Task: estimate the ML-hybrid DFT (HSE06) result for AlGd$_{3}$MnS$_{7}$ in #173.
Answer: reflectance below the gap 0.187